Properties predicted by machine learning for possibly hypothetical materials (not calculations):

When ScZn4Al4 (No. 139) is calculated with ML-r²SCAN, the lateral contraction ratio ν is 0.348.
We ran ML-r²SCAN on Th2Ru (No. 225) and found that its lateral contraction ratio ν is 0.371.
When ScPb3 (No. 221) is calculated with ML-r²SCAN, the lateral contraction ratio ν is 0.423.
We ran ML-r²SCAN on La18Nb15ZnCo2 (No. 12) and found that its lateral contraction ratio ν is 0.347.
We ran ML-r²SCAN+rVV10 on NH4Ni(HPO4)(H2PO4) (No. 14) and found that its lateral contraction ratio ν is 0.269.
When Mg2Rh5GaP2 (P6322) is calculated with ML-r²SCAN, the lateral contraction ratio ν is 0.322.
When CrMnZn2 (P4/mmm) is calculated with ML-r²SCAN, the lateral contraction ratio ν is 0.247.
When CoNbS2 (No. 14) is calculated with ML-r²SCAN, the lateral contraction ratio ν is 0.273.
When CaVO2N (No. 140) is calculated with ML-r²SCAN, the lateral contraction ratio ν is 0.253.
When YScIr3Al (No. 160) is calculated with ML-r²SCAN, the lateral contraction ratio ν is 0.326.
When La2Mg5Ga8Pd4 (No. 33) is calculated with ML-r²SCAN, the lateral contraction ratio ν is 0.286.
We ran ML-r²SCAN+rVV10 on SiSbS3 (No. 12) and found that its lateral contraction ratio ν is 0.272.
We ran ML-r²SCAN on Ba4In3Cu7Au15 (No. 12) and found that its lateral contraction ratio ν is 0.376.
When La7V3O13 (No. 139) is calculated with ML-r²SCAN, the lateral contraction ratio ν is 0.289.
When K2LiAlH6 (No. 166) is calculated with ML-r²SCAN, the lateral contraction ratio ν is 0.188.
When SrNiTiS3 (No. 63) is calculated with ML-r²SCAN, the lateral contraction ratio ν is 0.255.
When C40H24F4Nd2Pd8Nb2 (No. 2) is calculated with ML-r²SCAN+rVV10, the lateral contraction ratio ν is 0.301.
When CaTiFe4Si4 (No. 123) is calculated with ML-r²SCAN, the lateral contraction ratio ν is 0.300.
When KBeCl2F (Pnma) is calculated with ML-r²SCAN, the lateral contraction ratio ν is 0.284.
When Sr4VO5 (I4/m) is calculated with ML-r²SCAN+U, the lateral contraction ratio ν is 0.236.
When Ag2NiPdO4 (No. 10) is calculated with ML-r²SCAN+U, the lateral contraction ratio ν is 0.383.
We ran ML-r²SCAN+rVV10 on Au3NbSe4 (P-43m) and found that its lateral contraction ratio ν is 0.292.
We ran ML-r²SCAN on Er8FeGa3 (No. 186) and found that its lateral contraction ratio ν is 0.281.
When LaYTe2 (R-3m) is calculated with ML-r²SCAN+rVV10, the lateral contraction ratio ν is 0.325.
When Nb2O4F (No. 14) is calculated with ML-r²SCAN, the lateral contraction ratio ν is 0.290.
We ran ML-r²SCAN on LaIrGaO6 (P21) and found that its lateral contraction ratio ν is 0.332.
We ran ML-r²SCAN on SrCoCuBa2 (No. 119) and found that its lateral contraction ratio ν is 0.290.
We ran ML-r²SCAN on La2Pd3ZnGa4 (P-4m2) and found that its lateral contraction ratio ν is 0.410.
We ran ML-r²SCAN on CaSnZn3 (No. 129) and found that its lateral contraction ratio ν is 0.300.
We ran ML-r²SCAN on Li4In7Te6Se5 (No. 123) and found that its lateral contraction ratio ν is 0.300.
We ran ML-r²SCAN+rVV10 on Sc4AsP2S (P2/m) and found that its lateral contraction ratio ν is 0.213.
When HgCdTe2 (No. 156) is calculated with ML-r²SCAN+rVV10, the lateral contraction ratio ν is 0.361.